# Learned estimates of DFT results

With ML-r2SCAN, we obtain for the (201) face of Sc₄Sb₃Te (space group #65) a surface formation energy of 0.5 J/m2. Calculations on the (0001) face of Ti₃N₂S (space group #194) with ML-r2SCAN yield a surface formation energy of 1.4 J/m2. Calculations on the (101) surface of SnAl2As (space group Pnma) with ML-r2SCAN yield a surface formation energy of 0.6 J/m2. With ML-PBEsol, we obtain for the (101) face of LaTaAlF₈ (space group #63) a surface formation energy of 0.4 J/m2. With ML-r2SCAN+rVV10, we obtain for the (101) face of Ba₂In (space group #62) a surface formation energy of 0.5 J/m2. With ML-r2SCAN+rVV10, we obtain for the (101̄0) face of Zn₆In₃GaAl₂S₁₅ (space group #157) a surface formation energy of 0.6 J/m2. With ML-r2SCAN+rVV10, we obtain for the (001) face of ZnSc₂S₃ (space group #71) a surface formation energy of 0.7 J/m2. With ML-r2SCAN, we obtain for the (001) face of FeCoCd (space group #62) a surface formation energy of 0.9 J/m2. Calculations on the (011) surface of MnSO4·H2O (space group C2/c) with ML-r2SCAN+rVV10 yield a surface formation energy of 0.5 J/m2. With ML-r2SCAN, we obtain for the (110) surface of NiZr2Ag (space group Fm-3m) a surface formation energy of 1.4 J/m2. Calculations on the (010) surface of ScFeIn2 (space group Cmcm) with ML-r2SCAN yield a surface formation energy of 0.9 J/m2. With ML-r2SCAN+rVV10, we obtain for the (0001) face of SmHfN₂ (space group #166) a surface formation energy of 2.3 J/m2. Calculations on the (110) face of CuIn₂PN₄ (space group #121) with ML-r2SCAN yield a surface formation energy of 1.5 J/m2. With ML-r2SCAN, we obtain for the (100) face of Ba₄AsCl₅ (space group #65) a surface formation energy of 0.2 J/m2. Calculations on the (101) face of Ir₂As (space group #62) with ML-r2SCAN yield a surface formation energy of 1.2 J/m2. With ML-r2SCAN+rVV10, we obtain for the (001) surface of Fe2AsP3 (space group Pm) a surface formation energy of 1.9 J/m2.